| Formula | Space group | System | Functional | Remark | Result |
|---|---|---|---|---|---|
| Ru4Zn3Al | P4/mmm, tetragonal | - | ML-r²SCAN | - | bulk modulus 210 GPa |
| amorphous SiAlYOx (Si:Al:Y = 54:25:21) | - | - | an ML model of a learned potential | - | mass density ρm 2.99 g/cm3 |
| Bi3Ta/a-HfSiO4 stack | - | - | ML-r²SCAN | a learned potential made the glass | work of adhesion Wad for rigid separation 0.14 J/m² |
| K(110) coating on ScPO4(100) (zircon type) | - | - | ML-r²SCAN+rVV10 with HSE06 band edges | - | Schottky barrier height for electrons 0.99 eV |
| MgGaCoO4 | Imma, orthorhombic | for T = 300 K | ML-r²SCAN | - | lattice contribution to thermal conductivity in the isotopically pure limit 47 W/mK |
| NbAl3/H-terminated diamond(001) stack | - | - | ML-r²SCAN with HSE06 band edges | this method failed a lab check | Schottky barrier height for electrons 4.85 eV |
| AlV2Te4 | Fd-3m, cubic | (100)-oriented surface | ML-r²SCAN+D4 | - | workfunction 4.88 eV |
| Ta6Ga4B19N22 | P-31m, trigonal | - | ML-r²SCAN | - | estimated band gap 0.00 eV |
| Li2SnO3 | P-1, triclinic | (100)-oriented surface | ML-r²SCAN | - | ionization energy 6.02 eV |
| amorphous SiBN (atomic ratio Si:B:N = 22:68:10, 1.640 g/cc) | - | - | ML-r²SCAN+rVV10 | a learned potential made the glass | per-atom formation energy 0.22 eV/atom |
| LaInO3 | P6_3cm, hexagonal | migration of the La vacancy, ion charge: 3, path: the easiest | ML-HSE06 on a learned potential's paths | - | diffusion barrier 2.60 eV |
| Si2TiMo | Fm-3m, cubic | (110)-oriented surface | ML-r²SCAN | - | workfunction 4.33 eV |